hexagonal Mo2Sn2Zn2TiTa8C7 (P-6m2, No. 187)
functional: ML-r²SCAN
estimated band gap: 0.00 eV

Tb5Ru2Se2 (Cmce)
functional: ML-r²SCAN
remark: 4f levels left out
estimated band gap: 0.00 eV